Estimates, from a fitted model

# ML-estimated volume per atom V₀ [Å³]; ML-estimated bulk modulus B [GPa]
CoIn4Tm3: 22.9, 79
Al2BaIr: 22.7, 59
Ta0.8I0.2BrO2: 19.71, 41.3
CuFeKNb2O8: 13.15, 93
AlBaMn2Rb6Sb5: 37.2, 20.2
As6Os2P2Se9 [P-43m]: 24.5, 31.6
NaSe3SrY: 26.6, 42.0
Fe2Ga4O9: 10.36, 201
Au4CrNb: 16.54, 162
BaMgGeS4: 25.3, 35.5
LaNbO9TiTm2: 12.75, 139
GeMoO4: 10.32, 221
AuPPr: 21.5, 96
Cs3W2Br9: 33.3, 13.7
Cs5LiCe2S6O24: 17.24, 28.9
BiCu2N10SSe: 15.68, 27.5
ErFe4Ga9Si6: 14.82, 122
Rb7VIn3As5: 33.8, 21.5
AsLi2O5Si: 10.55, 81
TiBCu2 [Fm-3m]: 11.27, 164
Gd2Ge5Ir3: 17.88, 147
Ge6Sr: 21.8, 59
Al4Ba6O15Y2: 15.91, 102
As6Ba3Be2O20Si2Ti: 14.71, 62
Mg5Si16H10: 16.05, 54
Sr2Y: 46.5, 18.3
Rb2Ag2B10O17: 12.63, 43.6
C3H9ON6Cl: 9.71, 13.7
BIn3O9W: 11.72, 139
Fe6NbSi6: 11.94, 201
Al2Sb2H16C4Se7N2: 15.35, 12.8
Lu3In: 26.6, 59